# Machine-learning estimates (not calculations)

We ran ML-r²SCAN on Li₄Cu₉Te₂ (P3̄) and found that its formation energy per atom is -0.26 eV/atom.